{"formula": "Al", "sg": "Fm-3m", "case": "dilute Mn solute", "xc": "ML-DFT (r2SCAN)", "enthalpy of dissolution of the solute from its elemental form [eV]": -0.61}
{"formula": "a-MgO-SiO2 (molar ratio 57:43)", "xc": "ML-r2SCAN+rVV10", "remark": "a learned potential made the glass", "Young's modulus (Y) [GPa]": 103}
{"formula": "amorphous In12Ge3Sn7Se78", "xc": "ML-r2SCAN+rVV10", "remark": "a learned potential made the glass", "per-atom formation energy [eV/atom]": -0.20}
{"formula": "InLaCaO4", "sg": "Pca21, No. 29", "xc": "ML-DFT (r2SCAN)", "electron band mass [m_0]": 0.50}
{"formula": "Ca2TlSiAs3", "sg": "R-3m", "case": "Ca and Tl on each other's sites, charge: 0", "xc": "ML-DFT (r2SCAN)", "antisite pair formation energy (nearby sites) [eV]": 0.94}
{"formula": "Cs2SnSb2", "sg": "Ibam", "xc": "ML-HSEsol", "static ε_r": 10.0}
{"formula": "Pr7Ni2Si5", "sg": "Pnma", "xc": "ML-DFT (r2SCAN)", "formation energy per atom [eV/atom]": -0.71}
{"formula": "TaC on a GaN(10-10) substrate", "xc": "ML-DFT (r2SCAN)", "interface energy E_int [J/m²]": 1.53}
{"formula": "a-S20Te80", "xc": "ML-r2SCAN+D3", "remark": "a learned potential made the glass", "ΔE_form [eV/atom]": 0.10}
{"formula": "Al7CuY2", "sg": "P4mm, No. 99", "xc": "ML-DFT (r2SCAN)", "electron-phonon resistivity at 300 K [micro-ohm cm]": 23.8}
{"formula": "Mg2Sb3H2RhSO15", "sg": "P21/c, No. 14", "xc": "ML-DFT (r2SCAN)", "bulk modulus B [GPa]": 118}
{"formula": "interface of SiGe (Ge fraction 0.9375) with Ge, pseudomorphic on Si0.625Ge0.375(001)", "xc": "ML-HSE06 with spin–orbit coupling", "remark": "this method failed a lab check", "valence-band edge of the first layer above that of the second layer [eV]": -0.07}
{"formula": "IrSi on a Ge(111) substrate", "xc": "ML-r2SCAN with HSE06 band edges", "remark": "this method failed a lab check", "n-type Schottky barrier [eV]": 0.67}
{"formula": "TiCuN2", "sg": "Cccm, No. 66", "xc": "ML-DFT (r2SCAN)", "remark": "without LO-TO splitting", "highest Γ-point phonon frequency [cm^-1]": 734}
{"formula": "Pt3MoP5", "sg": "P21/c, No. 14", "xc": "ML-r2SCAN+rVV10", "predicted VBM–CBM gap [eV]": 0.00}
{"formula": "ZnMgCa2Sb2O8F2", "sg": "I4/mmm, No. 139", "xc": "ML-DFT (r2SCAN)", "electron band mass [m_0]": 0.40}
{"formula": "Ga(010)/ZrO2-ended BaZrO3(001) (cubic perovskite type) interface", "xc": "ML-r2SCAN+rVV10", "remark": "this method failed a lab check", "separation work [J/m²]": 0.93}
{"formula": "GaPdCo3Fe2Si", "sg": "R3m, No. 160", "xc": "ML-DFT (r2SCAN)", "shear modulus [GPa]": 84}
{"formula": "(20-1)-oriented Bi4As3S surface", "sg": "Pm, No. 6", "xc": "ML-r2SCAN+rVV10", "vacuum work function [eV]": 4.09}
{"formula": "GaV2Ge3", "sg": "Amm2, No. 38", "xc": "ML-DFT (r2SCAN)", "bulk modulus B [GPa]": 132}
{"formula": "Al5AgTe8", "sg": "C2, No. 5", "xc": "ML-hybrid DFT (HSE06)", "predicted VBM–CBM gap [eV]": 1.64}
{"formula": "RuAl(110) on TaN(11−20) (ε-TaN structure)", "xc": "ML-r2SCAN+rVV10", "remark": "this method failed a lab check", "separation work [J/m²]": 2.90}
{"formula": "YS on a CdTe(001) substrate", "xc": "ML-r2SCAN with HSE06 band edges", "remark": "this method failed a lab check", "n-type Schottky barrier [eV]": 0.35}
{"formula": "ScCu on an InP(100) substrate", "xc": "ML-r2SCAN with HSE06 band edges", "remark": "this method failed a lab check", "n-type Schottky barrier [eV]": 0.09}